# A fitted model's guesses for known or invented materials

| formula | space group | system | theory | remark | result |
|---|---|---|---|---|---|
| rhombohedral Ca1 Cl6 Rb4 | R-3c | - | ML-r²SCAN+rVV10 | - | CBM effective mass 0.4 m_e |
| ordered inverse spinel magnesium gallate | P4_122 | Mg-site Mn (MnMg) | ML-HSE06 hybrid DFT | further charges may be stable | (+/0) donor level above the valence band 2.7 eV |